Estimated by a model fitted to DFT

According to surrogate r²SCAN+rVV10, TbZn (100) deposited on Cs2GeF6 (110) (remark: this method failed a lab check: work of separation) has an interfacial work of separation of 1.67 J/m^2.